Machine-learning estimates, not calculations

compound, symmetry, system, functional, remark, result
InGaZnO4, P2/m, "S atom occupying an O site paired with Zr replacing a Ga atom, an ordered alloy", ML-predicted HSE06, shallow levels aren't counted, depth of the +5/+3 level below the CBM 2.7 eV
β-Ga2O3, C2/m, complex of Ge on the Ga site and a Co atom at an interstitial site, surrogate HSE06, shallow levels aren't counted, +2/0 thermodynamic level below the CBM 0.14 eV
rhombohedral LaAlO3, R-3c, Zn substituting for Al paired with one Si atom in place of a host O atom at nearest-neighbour distance, estimated HSE06, shallow levels aren't counted, ε(-2/-3) measured down from the conduction band edge 1.42 eV
corundum (Al2O3), -, interstitial F next to interstitial Mn, ML-HSE06, shallow levels aren't counted, charge transition level (0/-1) below the conduction band minimum 2.16 eV
monoclinic HfO2, -, nearest-neighbor pair of Fe on the Hf site and As on the Hf site, surrogate HSE06, shallow levels aren't counted, -3/-5 level below the conduction band minimum 0.45 eV
HfZrO4, Pc, "La on Hf's site next to W on Zr's site, an ordered alloy", surrogate HSE06, shallow levels aren't counted, charge transition level (-4/-5) below the conduction band minimum 0.1 eV
"hafnon, HfSiO4", -, aluminum substituting for hafnium paired with a zinc atom occupying a silicon site, ML-predicted HSE06, shallow levels aren't counted, transition level below conduction band (-2/-3) 4.81 eV
tetragonal SrTiO3, -, Fe_Ti substitutional defect immediately neighbouring Fe occupying one Sr site, estimated HSE06, shallow levels aren't counted, transition level below conduction band (+4/+3) 3.12 eV